Formula; Symmetry; Method; ε″ (interband, 2 eV)
Pd7ZnP2Ga2; I4/mmm; ML-r²SCAN; 21.1
FeCoO; P2/m; ML-r²SCAN; 15.2
Y4B6Ru5; P21/m; ML-r²SCAN; 18.4
Sn2GaPd3; Cmcm; ML-r²SCAN; 12.3
Pd2BiTe2; P63/mmc; ML-r²SCAN; 20.4
PdNiSb; P-1; ML-r²SCAN; 16.5
AlGa3Co4; I4/mmm; ML-r²SCAN; 16.2
Pb4Ni3Y4; R3; ML-r²SCAN; 19.3